{"formula": "rhombohedral Na₆UO₆", "sg": "R3̄m", "xc": "ML-r2SCAN shifted to the HSE06 gap", "birefringence at 589 nm": 0.026}
{"formula": "trigonal SnVSbO₆", "sg": "P3̄1c", "xc": "ML-r2SCAN+U shifted to the HSE06 gap", "birefringence at 589 nm": 0.109}
{"formula": "SrRu2O6", "sg": "P-31m", "xc": "ML-r2SCAN shifted to the HSE06 gap", "birefringence at 589 nm": 0.85}
{"formula": "rhombohedral NaUO₃", "sg": "R3c", "xc": "ML-r2SCAN+U shifted to the HSE06 gap", "birefringence at 589 nm": 0.0158}
{"formula": "CsBr3", "sg": "Pnma", "xc": "ML-r2SCAN+rVV10 shifted to the HSE06 gap", "birefringence at 589 nm": 0.78}
{"formula": "tetragonal MgTa₂Tl₂H₂I₆O₂₃", "sg": "I4/mmm", "xc": "ML-r2SCAN shifted to the HSE06 gap", "birefringence at 589 nm": 0.075}
{"formula": "Co2P3O10", "sg": "Pc", "xc": "ML-r2SCAN+U shifted to the HSE06 gap", "birefringence at 589 nm": 0.55}
{"formula": "triclinic Li₄Mn₃V₂Hg₃S₉O₄", "sg": "P1̄", "xc": "ML-r2SCAN+U shifted to the HSE06 gap", "birefringence at 589 nm": 0.41}
{"formula": "tetragonal C₄H₂As₂OF₄", "sg": "P4̄2₁m", "xc": "ML-r2SCAN+rVV10 shifted to the HSE06 gap", "birefringence at 589 nm": 0.174}
{"formula": "monoclinic Ba₂CaGa₂As₄", "sg": "C2/m", "xc": "ML-r2SCAN+rVV10 shifted to the HSE06 gap", "birefringence at 589 nm": 0.39}
{"formula": "Mg4V2O9", "sg": "P-3c1", "xc": "ML-r2SCAN shifted to the HSE06 gap", "birefringence at 589 nm": 0.089}
{"formula": "orthorhombic Na₂Pt(CN)₄", "sg": "Pccn", "xc": "ML-r2SCAN shifted to the HSE06 gap", "birefringence at 589 nm": 0.184}